formula, space group, method, elastic constant C44 [GPa]
TaNb6Ru, I4/mmm, ML-r2SCAN meta-GGA, 57